Values estimated by a neural network (not first-principles results):

Task: estimate the ML-r2SCAN result for Ir14MoTi2Sc8Ca14 (211) (I4/mmm).
Answer: E_surf 0.97 J m⁻²

Q: What does ML-r2SCAN give for SnAu3Ca4 (110) (Pmm2)?
A: The E_surf is 0.71 J m⁻².

Q: What does ML-r2SCAN give for Ga2In3B5P8As2 (-123) (P1)?
A: The E_surf is 0.98 J m⁻².

Task: estimate the ML-r²SCAN+U result for CaLa4LiO8 (131) (Cmmm).
Answer: E_surf 0.77 J m⁻²

Task: estimate the ML-r²SCAN+rVV10 result for Tl2YLaTe4 (112) (I-42d).
Answer: E_surf 0.48 J m⁻²

Q: What does ML-r2SCAN give for InAu3Ag4 (10-2) (C2/m)?
A: The E_surf is 0.84 J m⁻².

Task: estimate the ML-r²SCAN+U result for the (112) surface of KMo5O13 (P21).
Answer: E_surf 0.76 J m⁻²

Task: estimate the ML-r²SCAN+rVV10 result for the (001) surface of HfTaO (P4/nmm).
Answer: E_surf 1.52 J m⁻²

Q: What does ML-r2SCAN give for the (001) surface of Ca3Pd7As4 (C2/m)?
A: The E_surf is 0.97 J m⁻².

Q: What does ML-r2SCAN give for Pt3Ni2 (13-1) (C2/c)?
A: The E_surf is 1.74 J m⁻².

Q: What does ML-r2SCAN give for ordered Sr1.5Ca1.5AlBPb3O12 (10-1) (Pm)?
A: The E_surf is 1.01 J m⁻².

Q: What does ML-r²SCAN+D4 give for V2MgS4 (010) (Pnnm)?
A: The E_surf is 0.92 J m⁻².

Task: estimate the ML-r2SCAN result for Al5Sc4La (101) (P4/mmm).
Answer: E_surf 1.36 J m⁻²

Task: estimate the ML-r2SCAN result for InNi8Sc3 (01-12) (R3m).
Answer: E_surf 1.92 J m⁻²

Task: estimate the ML-r2SCAN result for Nb3MgO6 (10-11) (P6_322).
Answer: E_surf 1.54 J m⁻²

Q: What does ML-r2SCAN give for D1a Ni4Mo (110)?
A: The E_surf is 2.86 J m⁻².